Predictions of a model fitted to DFT (not simulated directly).

[ML-r²SCAN] Sc6Pt2BP (R-3): bare plasma frequency ω_pl = 1.8 eV
[ML-r²SCAN] CoSnSi2 (P2/m): bare plasma frequency ω_pl = 4.9 eV
[an ML model of the bands' velocities (r2SCAN, with PBEsol's spin-orbit correction)] ThAl3C3 (P6_3/mmc): plasma energy ħω_p (r2SCAN) = 3.0 eV
[ML-r²SCAN] Au4Ti3Al (I4/mmm): bare plasma frequency ω_pl = 3.5 eV
[ML-r²SCAN] PdPt3Pb4 (P-62m): bare plasma frequency ω_pl = 5.1 eV
[ML-r²SCAN] Ni6SnOs2Pd12 (P4/m): bare plasma frequency ω_pl = 3.2 eV
[ML-r²SCAN] Ti3PbH (Pm-3m): bare plasma frequency ω_pl = 2.5 eV
[ML-r²SCAN] KBa3PtO6 (R-3c): bare plasma frequency ω_pl = 0.8 eV
[ML-r²SCAN] Ca2MgAu3 (P-3m1): bare plasma frequency ω_pl = 5.4 eV
[ML-r²SCAN] Ba3Ni7B2 (R-3m): bare plasma frequency ω_pl = 2.2 eV
[ML-r2SCAN+rVV10] Ac4CuTe3 (Cmmm): bare plasma frequency ω_pl = 2.2 eV
[ML-r²SCAN] RuIr5 (P4/mmm): bare plasma frequency ω_pl = 9.0 eV
[ML-r²SCAN] Lu2V3Ge4 (Pnma): bare plasma frequency ω_pl = 1.3 eV
[ML-r²SCAN] PdCuAu4 (Cmcm): bare plasma frequency ω_pl = 6.5 eV
[ML-r²SCAN] BaHfZn6Pt5Au (P4/mmm): bare plasma frequency ω_pl = 4.3 eV
[ML-r2SCAN+rVV10] Bi4Sb3Pb12W2 (I4cm): bare plasma frequency ω_pl = 2.6 eV